Surrogate-model predictions

Calculations on the In_Si substitutional defect as a nearest neighbour of the Li_Si substitutional defect in diamond cubic Si in Fd-3m with estimated HSE06 (remark: shallow levels aren't counted) yield a (-1/-2) level measured from the valence band maximum of 1.03 eV. Calculations on C occupying one Si site in the first coordination shell of Co at an interstitial site in 4H-SiC with ML-predicted HSE06 yield an energy lowering upon pairing, C_Si(0) + Co_i(0) → C_Si–Co_i(0) of 1.37 eV. Calculations on a hydrogen atom at an interstitial site beside arsenic on the aluminum site in corundum (Al2O3) with ML-predicted HSE06 yield a E_B (neutral) of 1.64 eV. Calculations on a complex of a single C atom replacing N and a single Sb atom replacing Al at nearest-neighbour separation in wurtzite AlN in P63mc with ML-estimated HSE06 yield a fixed-charge binding energy for C_N(-1) + Sb_Al(0) → C_N–Sb_Al(-1) of 0.81 eV. Calculations on P on O's site next to a vacancy of O in monoclinic HfO2 in P21/c with ML-HSE06 (remark: shallow levels aren't counted) yield a (+5/+3) level measured from the valence band maximum of 1.82 eV. With ML-predicted HSE06, we obtain for P on the O sublattice as a nearest neighbour of the Re-on-Ga substitution in monoclinic Ga2O3 a binding energy for all-neutral constituents of 1.87 eV. With ML-predicted HSE06, we obtain for a single Fe interstitial with the Cl-on-O substitution as its nearest neighbour in wurtzite BeO a complex binding energy for total charge 0 of 1.82 eV. With ML-predicted HSE06, we obtain for the nearest-neighbour configuration of interstitial N and Zr substituting for Ga in hexagonal GaN (remark: shallow levels aren't counted) a ε(+1/0) measured down from the conduction band edge of 1.5 eV. With ML-estimated HSE06, we obtain for Hf occupying one W site with a vacancy on the W sublattice as its nearest neighbour in bulk 2H-WS2 a binding energy (positive if they attract) (Hf_W(0) + v_W(0) → Hf_W–v_W(0)) of 1.11 eV. Calculations on a complex of Sb substituting for Ge and a Li atom at an interstitial site in diamond-cubic Ge with ML-estimated HSE06 yield a binding energy, neutral complex from neutral partners of -0.08 eV. Calculations on one Mo atom in place of a host In atom next to substitutional Mo on the In site in bixbyite In2O3 in Ia-3 with ML-estimated HSE06 yield a neutral complex dissociation energy of -0.67 eV. Calculations on the first-neighbour pair formed by substitutional P on the Hf site and the As_O substitutional defect in hafnon (HfSiO4) with ML-predicted HSE06 (remark: shallow levels aren't counted) yield an energy of the +4/+3 transition above the valence band top of 1.5 eV.